# Approximate values from a learned model for materials that may not exist

When two-layer AlNiS is calculated with ML-r2SCAN+rVV10 (remark: this method failed a lab check), the work of separation is 0.35 J/m².
When a Cu vacancy (VCu) in Cu2ZnGeTe2S2 (C2) is calculated with ML-HSE06 (remark: further charges may be stable), the transition level above valence band (0/-1) is 0.0 eV.
We ran ML-r2SCAN on the (01-18) surface of Ga2SeS (R32) and found that its ionization potential is 5.8 eV.
When CaLa2Te4 (P2/m) is calculated with ML-r2SCAN and r2SCAN+rVV10, the electronic permittivity is 7.0.
We ran ML-r2SCAN on the (010) surface of CsGaTe2 (C2/c) and found that its ionization potential is 4.3 eV.
We ran ML-r2SCAN with hybrid band edges on amorphous K0.8Ti0.2O1.11N0.12 on 4H-SiC (remark: a learned potential made the glass; this method failed a lab check) and found that its electron barrier is 0.1 eV.
We ran ML-r2SCAN on Ba4RhAg (C2/c) and found that its plasma frequency is 1.7 eV.
We ran ML-r2SCAN+rVV10, averaged at 300 K on ScSbO4 (P-421m) and found that its mean hole mass is 2.0 mₑ.
We ran an ML model of a dielectric-dependent hybrid + spin-orbit coupling on the junction between SrxPb1−xSnO3 (x = 0.5) and CaSnO3 on SrTiO3(001) (remark: this method failed a lab check) and found that its electron barrier from the first layer into the second is 0.3 eV.
We ran ML-r2SCAN on Sc2PdGe3 (Cm) and found that its plasma frequency is 3.4 eV.
When MnIrAl2 (I4/mmm) is calculated with ML-r2SCAN, the bulk modulus is 156 GPa.
When arsenic-tellurium glass (45 at.% As and 55 at.% Te) is calculated with ML-r2SCAN with HSE06's shift (remark: a learned potential made the glass; this method failed a lab check), the predicted Tauc gap is 0.7 eV.
We ran ML-HSE06 on Sc6Te2SeS6 (P21/c) and found that its predicted band gap is 1.2 eV.
We ran ML-r2SCAN on La3AgSnS7 (P63) and found that its hole mass is 1.5 m_e.
When YVO4 (P21/c) (temperature: 300) is calculated with ML-r2SCAN, the mean lattice thermal conductivity with one isotope of each element at 300 K by the Boltzmann equation in r2SCAN is 2.4 W/(m K).
We ran ML-r2SCAN on Ni with In in solid solution (600 K) and found that its free energy of segregation to grain boundaries is -0.7 eV.
We ran ML-HSE06 on amorphous Si90Al10 oxynitride with 28% N (remark: a learned potential made the glass) and found that its predicted gap with tail states is 4.9 eV.
When Cmcm FeAl6(100) on P42/nmc HfO2(001) is calculated with ML-r2SCAN+rVV10 (remark: this method failed a lab check), the work of separation is 1.4 J/m².
We ran ML-r2SCAN+rVV10 on cubic C(100) with a rhombohedral SrZrN2(10-14) overlayer (remark: this method failed a lab check) and found that its work of separation is 2.0 J/m².
We ran ML-vdW-DF-cx on CdZnAsI (Pna21) and found that its predicted band gap is 1.1 eV.
We ran ML-r2SCAN on AgSbSeS (Pnma) and found that its bulk modulus is 33 GPa.
When two-layer SbS2 is calculated with ML-r2SCAN+rVV10 (remark: this method failed a lab check), the work of separation is 0.32 J/m².
We ran ML-PBEsol + spin-orbit coupling on IrCu2Ga7 (P4/mnc) and found that its resistivity at 300 K is 41 μΩ cm.
We ran ML-r2SCAN on MoFe2Hf (I-4) and found that its predicted band gap is 0.0 eV.